At the ML-HSE06 level, Ca$_{2}$TiGeO$_{6}$ (P2$_{1}$/c) shows a static dielectric constant of 31.6. At the ML-r²SCAN+U level, BiOF$_{3}$ (P2$_{1}$2$_{1}$2$_{1}$) (remark: without LO-TO splitting) shows a highest zone-center phonon frequency of 1126 cm⁻¹. At the ML-r2SCAN level, Mg3AuIn3Ge2 (P-62m) shows a plasma frequency of 4.50 eV. At the ML-r2SCAN level, amorphous Al89H11 at 2.099 g/cm³ (remark: a learned potential made the glass) shows a static dielectric constant of 14.5.